formula  symmetry  theory  reflectance at 650 nm [%]
Mg2TeGe  Amm2  ML-DFT-r2SCAN  38
PdPt2Te2  P6/m  ML-DFT-r2SCAN  57
TlPtRhTi  Amm2  ML-DFT-r2SCAN  57
Al4Sc4Sm  I4/m  ML-DFT-r2SCAN  56
NbW3Mo8  Cmmm  ML-DFT-r2SCAN  59
Pt3CoCa2Si4  P-4m2  ML-DFT-r2SCAN  61
Ba3PdIn5  P-62m  ML-DFT-r2SCAN  58
Cu6Ni6La  Immm  ML-DFT-r2SCAN  60